Crystal & Symmetry & Case & Functional & Result \\
\hline
Sr$_2$CaZnO$_2$S$_2$ & P3m1 & calculated at 300 K & ML-r²SCAN & median phonon MFP for thermal transport 21.9 nm \\
Y$_3$(AlO$_3$)S$_3$ & P$\bar{1}$ & calculated at 300 K & ML-r²SCAN & lattice thermal diffusivity (D$_{lat}$) 1.94 mm²/s \\
Ga$_4$AsBi$_4$ & I4/m & - & ML-r2SCAN+rVV10 & ρ$_{0λ}$ product 13.6 ×10⁻¹⁶ Ω m² \\
GaLu2V3O12 & I-4 & - & ML-HSE06 & density 6.17 g cm⁻³ \\
Rb$_4$LiSb$_2$Cl$_{12}$ & R$\bar{3}$m & - & ML-r2SCAN+rVV10 & D(E$_F$) 0.310 per eV per atom \\
NiMg$_2$HfAu$_4$ & P4/mmm & - & ML-r²SCAN & DOS at the Fermi level (SOC included) 0.477 per eV per atom \\
LaFe$_6$SiB$_2$ & R$\bar{3}$m & - & ML-r²SCAN & phonon band center 264 cm⁻¹ \\
Zn$_4$NiS$_5$ & P1 & - & ML-r²SCAN & estimated bandgap volume deformation potential α$_V$ 1.47 eV \\